Estimated by a model fitted to DFT

crystal, functional, remark, work of separation [J/m²]
Sn-terminated 211 MAX-type Ti2SnC (0001) covered by Pd (001), surrogate r2SCAN+rVV10, "this method has passed no lab check, and failed one on pairs that react", 3.91
film of Cmcm YSi (001) on R-3m PtCoO2 (0001), surrogate r2SCAN+rVV10, -, 5.04
Pm-3m TmMg(110) on I4/mcm Hf2Ge(101), surrogate r2SCAN+rVV10, -, 2.57
P213 PdGa(100) on Fd-3m LaRh2(100), surrogate r2SCAN+rVV10, -, 2.89